At the ML model of a learned potential level, amorphous Al50La35Sc9Si6 oxide shows a mass density ρ_m of 4.37 g/cm³.
According to ML-r²SCAN+rVV10, the cubic ZrN(100)/orthorhombic PbBr2(001) interface (remark: this method failed a lab check) has a separation work of 0.83 J/m^2.